# Output of a DFT surrogate for real and hypothetical materials (not simulated directly)

ML-r2SCAN+rVV10 with HSE06 band edges predicts that a cubic YMg(100) contact on tetragonal KAlF4(102) (remark: this method failed a lab check) has a Schottky barrier Φn of 1.63 eV.
ML-r2SCAN with HSE06's shift gives amorphous Al47Si39Y14 oxynitride with 30% N (remark: a learned potential made the glass; this method failed a lab check) an estimated optical band gap (Tauc) of 5.02 eV.
ML-r2SCAN+rVV10 predicts that fcc Cu(111)/C15 MgCu2(111) (remark: this method failed a lab check) has an ideal work of separation (W_sep) of 3.35 J/m².
ML-r²SCAN predicts that trigonal ordered Mg3Al3.5Ga3.5Pd2 (P-31m) has an enthalpy of formation of -0.35 eV atom⁻¹.